Estimated by a model fitted to DFT

Calculations on N on O's site next to Sc on Hf's site in HfO2 (Pca21) with ML-predicted HSE06 (remark: shallow levels aren't counted) yield a transition level (4+/3+) above E<sub>v</sub> of 1.22 eV.